These calculated values have been blurred a little, so none is exact.

System: the ZrS3/ZrNCl vdW heterojunction; functional: approximate r²SCAN+rVV10 with HSE06 band edges; CBO (ZrS3 − ZrNCl): about -0.26 eV.
Approximate DFT-HSE06 puts the (0/-1) defect level above the top of the valence band for N on O's site next to a vacancy of O in monoclinic HfO2 (P21/c) at about 4.40 eV.
Question: For Ag diffusing interstitially in zinc-blende GaAs (#216, q = +1), what is the migration energy (Em) for three-dimensional transport in approximate DFT-r2SCAN? Answer: about 0.4 eV.
The approximate r²SCAN with HSE06 band edges number for the Schottky barrier height for holes of Ho on top of AlGaAs2(110) (remark: this method failed a lab check: a barrier's change between two contacts on one III–V crystal; this method failed a lab check: a barrier's change between two nitrides or other such compounds on Si or Ge; 4f levels left out) is about 0.85 eV.
Evaluating the mean segregation energy ΔE_seg per point defect for a Σ3(111) grain boundary in W with S for its tight atom, in a 2-fold cell with approximate r²SCAN (VASP, on a learned potential's structure, cutoff ev: 450, mesh ang: 32, semicore: True) gives -2.24 eV.
For a pair made of an As antisite on the B site and a H interstitial in zinc-blende BAs, we find the approximate DFT-HSE06 binding energy (isolated defects minus complex) for Fermi energy at the valence band edge to be about 0.63 eV.
If you need the interface segregation energy with respect to a bulk-like site in Si0.5Ge0.5 for the Si0.5Ge0.5/Ge(001) heterojunction with an interfacial Ge or Si atom replaced by S (impurity sheet density 1.55×10¹⁴ cm⁻²) (remark: the alloy is an ordered stand-in), approximate DFT-HSE06 gives about 0.09 eV.
We consider a β-Al0.25In0.5Ga1.25O3/β-(In0.125Ga0.875)2O3 heterostructure on a (010) β-Ga2O3 substrate (remark: this method failed a lab check: barrier for holes), for which the approximate dielectric-dependent hybrid with spin–orbit coupling VBO (β-Al0.25In0.5Ga1.25O3 − β-In0.25Ga1.75O3) is -0.01 eV.
With exchange and correlation described by approximate DFT-r2SCAN, the ΔE (substituting for Ge in Si0.25Ge0.75 atomic layer 2, relative to the main interface site) for Al_Ge or Al_Si at the Ge/Si0.25Ge0.75(001) heterointerface (impurity sheet density 1.59×10¹⁴ cm⁻²) (remark: the alloy is an ordered stand-in) is 0.11 eV.
In the case of an In0.8125Al0.1875As0.375P0.625/InP heterostructure on a (001) InP substrate, the CBO (InP − In0.8125Al0.1875As0.375P0.625) from approximate HSE06 with spin–orbit coupling is about -0.16 eV.
